Surrogate-model predictions

{"formula": "aluminum tantalate (010) (Pbcn)/silica(101) (I4̄2d)", "xc": "ML-predicted r2SCAN+rVV10", "work of interfacial separation [J/m2]": 2.57}